Estimates from a network trained on simulations for materials that may not exist (not first-principles results).

Nb(110) on N-ended TaN(10−12) (tungsten carbide structure); ML-r2SCAN+rVV10 (remark: this method failed a lab check); interfacial work of separation 4.01 J/m²
Cr(110) on top of YAlO3(100); ML-r2SCAN+rVV10 (remark: this method failed a lab check); interfacial work of separation 2.00 J/m²
Re(0001) on top of SnO2(100); ML-r2SCAN+rVV10 (remark: this method failed a lab check); interfacial work of separation 2.53 J/m²
La(111) on top of Nb2C(01−11); ML-r2SCAN+rVV10 (remark: this method failed a lab check); interfacial work of separation 2.70 J/m²
Ca(111) on top of Mo2C(110); ML-r2SCAN+rVV10 (remark: this method failed a lab check); interfacial work of separation 2.53 J/m²
Fe(110) on top of Ta-ended Ta2AlC(0001); ML-r2SCAN+rVV10 (remark: this method failed a lab check); interfacial work of separation 5.27 J/m²
Sb(0001) on TiSi-ended Ti5Si3(0001) (Mn5Si3 structure); ML-r2SCAN+rVV10 (remark: this method failed a lab check); interfacial work of separation 1.43 J/m²
Ru(0001) on top of Ti-ended Ti3SiC2(0001); ML-r2SCAN+rVV10 (remark: this method failed a lab check); interfacial work of separation 5.67 J/m²
Ce(111) on top of SrF2(110); ML-r2SCAN+rVV10 (remark: this method failed a lab check); interfacial work of separation 0.73 J/m²
Pb(001) on top of TaN-ended Ta2N(10−11); ML-r2SCAN+rVV10 (remark: this method failed a lab check); interfacial work of separation 1.33 J/m²
Pt(111) on top of Sr2TiO4(001); ML-r2SCAN+rVV10 (remark: this method failed a lab check); interfacial work of separation 1.18 J/m²
Ca(111) on top of NaF(001); ML-r2SCAN+rVV10 (remark: this method failed a lab check); interfacial work of separation 0.31 J/m²